Approximate values from a learned model (not calculations).

| Formula | Space group | Method | Adsorption energy of atomic hydrogen at the GGA-RPBE level [eV] |
|---|---|---|---|
| Ge1 Nb1 Sc1(0 0 1) surface | P4/nmm, #129 | ML-RPBE | -0.17 |